Estimates for ideal, clean interfaces

[ML-r2SCAN+rVV10] R-3m Y2C(0001) on R-3m TlBiS2(0001) (remark: this method failed a lab check: work of separation): work of separation = 0.66 J/m²
[ML-r2SCAN+rVV10] RuSi(100) [P2_13] on PtO2(100) [Pnnm]: work of separation = 3.25 J/m²